# ML estimates for known or invented materials

Calculations on tetragonal In2SrAg2 [I4/mmm] with ML-r2SCAN yield a formation energy per atom of -0.3 eV per atom. With ML-r2SCAN+rVV10, we obtain for BL Cu2Br(OH)3 (remark: this method failed a lab check) an ideal work of separation of 0.67 J m⁻². With ML-r2SCAN, we obtain for orthorhombic Cu4AlTi3Ru4O24 [Immm] a predicted bandgap energy of 0.0 eV. With ML-r2SCAN, we obtain for orthorhombic Mg12Sc8Cu6Ir7Au3 [Cmc21] a predicted bandgap energy of 0.0 eV. Calculations on orthorhombic ordered HfSe1.5S0.5 [Pmn21] with ML-r2SCAN+rVV10 yield an elastic shear modulus of 24 GPa. With ML-r2SCAN, we obtain for the (001) surface of ThRu2Si2 [I4/mmm] a workfunction of 2.5 eV. With ML-r2SCAN+rVV10, we obtain for rhombohedral ZnHf(BO3)2 [R-3] an electron band mass of 1.3 m0. Calculations on a (100)-oriented surface of tetragonal Sr6Cu3P5 [P42mc] with an ML model of the study of adsorption in HSE06 (starting from r2SCAN's structures) yield an adsorption energy E_ads of S at the HSE06 level of -1.9 eV.